Approximate values from a learned model for possibly hypothetical materials (not calculations):

[ML-r2SCAN with spin–orbit coupling] TiTe2O6 (space group I-43d, No. 220): CB spin-splitting coefficient α = 0.0524 eV Å
[ML-r2SCAN] SnSiF6 (space group C2/c): Poisson's ratio = 0.231